Predictions of a model fitted to DFT.

monolayer ZrNCl on NiSi2(110) | ML-r²SCAN+rVV10 | unrelaxed work of separation: 0.3 J/m²
LaGa0.5Lu0.5O3/Ba0.5Pb0.5ZrO3 grown on LaSc0.25In0.75O3(001) | an ML model of a dielectric-dependent hybrid + SOC (remark: this method failed a lab check) | hole barrier from the first layer into the second: -0.3 eV
KI [Pm-3m, No. 221] | ML-r²SCAN and r²SCAN+rVV10 | static dielectric constant: 8
YP5O14 [C2/c], N on O's site | ML-hybrid DFT (HSE06) (remark: further charges may be stable) | transition level above valence band (0/-1): 2.0 eV